Approximate values from a learned model for possibly hypothetical materials (not calculations):

ML-DFT (PBEsol) gives the (112) surface plane of potassium actinium tantalum oxide (KAcTa2O7) [P4122] a surface energy σ of 1.17 J m⁻². ML-r2SCAN+rVV10 predicts that a NaCl (100) [Fm-3m]/ZnGeP2 (110) [I-42d] junction, fit 2 (remark: this method failed a lab check) has a work of separation per unit area of 0.22 J m⁻². ML-DFT (r2SCAN) gives ScTi5Ir6 [Immm] (remark: without LO-TO splitting) a maximum zone-center phonon frequency (no LO-TO splitting) of 314 cm-1. ML-HSE06 + SOC gives the Al0.875In0.125P–Al0.3125Ga0.6875As0.75Sb0.25 heterointerface grown on GaAs(110) (remark: this method failed a lab check) a conduction band offset (Al0.3125Ga0.6875As0.75Sb0.25 relative to In0.125Al0.875P) of 0.33 eV. ML-r2SCAN+rVV10, quasi-harmonic to first order predicts that AsTe2 [C2/m] has a direction-averaged linear expansion coefficient αL(300 K) computed with the r2SCAN functional of 20.4 ppm/°C. ML-DFT (r2SCAN) gives CaCu2Sn2 [P4/nmm] a formation energy of -0.32 eV per atom. ML-r2SCAN+rVV10 gives the CoSi2 (110)/monolayer α-In2Se3 (tetrahedral In down) junction an ideal work of separation (unrelaxed) of 0.82 J m⁻². ML-DFT (r2SCAN) gives ZnCdAsI [R3] a predicted band gap of 1.40 eV.